compound, space group, case, functional, result
CaMg2AlGe, I4mm, -, ML-DFT (r2SCAN), ε_2 at 633 nm 24.6
AgCdNi2F8, No. 12, at T = 300 K, ML-r2SCAN+U, median relaxation time of heat-carrying phonons 3.72 ps